A fitted model's guesses for known or invented materials (not simulated directly).

formula; space group; method; result
Gd6YMg3NiO15; P21/c; ML-r²SCANh; electronic permittivity 4.30
Tb₂MgIn₂GeS₈; C2/m; ML-r²SCAN and HSE06; electronic permittivity 7.11
Cd₃SiP₂S₂; P2₁/c; ML-HSE; electronic permittivity 6.69
mercuric sulfate (HgSO₄); P2/c; ML-HSE; electronic permittivity 3.10
Cu(PF₆)₂; P1̄; ML-HSE; electronic permittivity 2.00
BaIn₂P₂; P2₁/c; ML-HSE; electronic permittivity 10.1
Al6SbP5; Cm; ML-r²SCAN; electronic permittivity by r2SCAN 7.94
Fr₂K₂OI₂; I4/mmm; ML-HSE; electronic permittivity 2.96